{"compound": "triclinic Au3C3N4O2Sn12", "space_group": "P1", "method": "ML-r2SCAN", "shear modulus of elasticity [GPa]": 27.4}
{"compound": "film of P6_3/mmc WSe2 (0001) on Fm-3m SnF3 (100)", "method": "ML-r2SCAN+rVV10", "remark": "this method failed a lab check", "separation work [J/m^2]": 0.20}
{"compound": "SrMg4Pd", "space_group": "Cmcm", "system": "Mg migration by the vacancy mechanism, path: the easiest", "method": "ML-r2SCAN on a learned potential's paths", "diffusion energy barrier [eV]": 0.50}
{"compound": "monoclinic Ba4Co6F19", "space_group": "C2", "method": "ML-r2SCAN+U", "effective mass of electrons [m_0]": 46}
{"compound": "monoclinic B4Co3CuSnV", "space_group": "C2", "method": "ML-HSE06", "predicted E_g [eV]": 0.00}
{"compound": "tetragonal GaPt8", "space_group": "I4/mmm", "system": "vacancy-mediated Pt self-diffusion, path: the easiest", "method": "ML-r2SCAN on a learned potential's paths", "diffusion energy barrier [eV]": 1.37}
{"compound": "As4Si3", "space_group": "Im-3m", "method": "ML-r2SCAN", "E_f [eV per atom]": 0.08}
{"compound": "film of Pm-3m YPd3 (100) on P4/mbm RbAlF4 (001)", "method": "ML-r2SCAN+rVV10", "remark": "this method failed a lab check", "separation work [J/m^2]": 0.28}